Machine-learning estimates, not calculations

Formula & Case & Method & Remark & Result \\
\hline
polar orthorhombic HfO2 & B substituting for Hf and one Ni atom in an interstitial position side by side & ML-estimated HSE06 & shallow levels aren't counted & location of ε(+1/0) above the valence band edge 2.67 eV \\
4H-SiC & nearest-neighbor pair of N substituting for Si and Mg substituting for Si & surrogate HSE06 & - & binding energy (positive if they attract) (between neutral defects) 2.6 eV \\